Surrogate-model predictions

{"formula": "1T-PtTe2 (0001) on rhombohedral boron (01-12)", "xc": "surrogate r2SCAN+rVV10", "remark": "this method failed a lab check: work of separation", "work of separation [J/m²]": 1.98}
{"formula": "cubic calcium (111) on hexagonal BaAg5 (0001)", "xc": "surrogate r2SCAN+rVV10", "work of separation [J/m²]": 1.73}
{"formula": "bct indium (110) on C11b TaNi2 (001)", "xc": "surrogate r2SCAN+rVV10", "work of separation [J/m²]": 2.93}
{"formula": "hexagonal magnesium (0001) on monoclinic Ag2SiS3 (001)", "xc": "surrogate r2SCAN+rVV10", "remark": "this method failed a lab check: work of separation", "work of separation [J/m²]": 0.71}
{"formula": "Im-3m Fe(110) on I4/mcm Ir3Si(110)", "xc": "surrogate r2SCAN+rVV10", "work of separation [J/m²]": 5.08}
{"formula": "R3m NiS(02-21) on F-43m BeTe(110)", "xc": "surrogate r2SCAN+rVV10", "remark": "this method failed a lab check: work of separation", "work of separation [J/m²]": 0.68}
{"formula": "Ta-ended tantalum nitride (10−11) (tungsten carbide structure)/antimony (0001) interface", "xc": "surrogate r2SCAN+rVV10", "remark": "this method has passed no lab check, and failed one on pairs that react", "work of separation [J/m²]": 2.56}
{"formula": "tetragonal zinc fluoride (101) on cubic cesium hydride (100)", "xc": "surrogate r2SCAN+rVV10", "work of separation [J/m²]": 0.52}
{"formula": "body-centered cubic lithium (110) on hexagonal BaAg5 (11-21)", "xc": "surrogate r2SCAN+rVV10", "work of separation [J/m²]": 1.41}
{"formula": "cubic NiMnSb (110) on orthorhombic antimony selenide (100)", "xc": "surrogate r2SCAN+rVV10", "remark": "this method failed a lab check: work of separation", "work of separation [J/m²]": 1.3}
{"formula": "fcc copper (100) on monoclinic Ag2ZnSiO4 (010)", "xc": "surrogate r2SCAN+rVV10", "remark": "this method failed a lab check: work of separation", "work of separation [J/m²]": 1.74}
{"formula": "cubic potassium magnesium fluoride (110) on cubic cadmium sulfide (110)", "xc": "surrogate r2SCAN+rVV10", "work of separation [J/m²]": 0.82}
{"formula": "face-centered cubic gold (100) on monoclinic Ag2SiS3 (001)", "xc": "surrogate r2SCAN+rVV10", "remark": "this method failed a lab check: work of separation", "work of separation [J/m²]": 1.03}
{"formula": "A15 tungsten (110) on cubic cesium hexachlorostannate (110)", "xc": "surrogate r2SCAN+rVV10", "remark": "this method failed a lab check: work of separation", "work of separation [J/m²]": 1.31}
{"formula": "face-centered cubic gold (111) on hexagonal ScAl3C3 (0001)", "xc": "surrogate r2SCAN+rVV10", "remark": "this method failed a lab check: work of separation", "work of separation [J/m²]": 1.85}
{"formula": "tetragonal titanium trialuminide (001) on monoclinic Hf2Te (001)", "xc": "surrogate r2SCAN+rVV10", "work of separation [J/m²]": 2.06}
{"formula": "cubic ScPd3 (110) on cubic holmium monotelluride (100)", "xc": "surrogate r2SCAN+rVV10", "work of separation [J/m²]": 2.37}
{"formula": "hexagonal Nb4AlC3 (0001) on B2 NdZn (100)", "xc": "surrogate r2SCAN+rVV10", "work of separation [J/m²]": 3.38}
{"formula": "orthorhombic zirconium monosilicide (010) on α-Th (100)", "xc": "surrogate r2SCAN+rVV10", "work of separation [J/m²]": 2.44}
{"formula": "face-centered cubic rhodium (111) on cubic trivanadium silicide (100)", "xc": "surrogate r2SCAN+rVV10", "work of separation [J/m²]": 5.72}
{"formula": "NaCl-type erbium arsenide (100) on cubic zirconium nitride (100)", "xc": "surrogate r2SCAN+rVV10", "work of separation [J/m²]": 1.4}
{"formula": "I4/mmm Pt2Si(112) on I-42d CuInS2(110)", "xc": "surrogate r2SCAN+rVV10", "remark": "this method failed a lab check: work of separation", "work of separation [J/m²]": 1.52}
{"formula": "Fd-3m MgAl2O4(110) on P-4m2 CdZnTe2(100) [zincblende (110)]", "xc": "surrogate r2SCAN+rVV10", "work of separation [J/m²]": 0.47}
{"formula": "hexagonal zinc (0001) on orthorhombic Ir3Si4 (100)", "xc": "surrogate r2SCAN+rVV10", "work of separation [J/m²]": 2.09}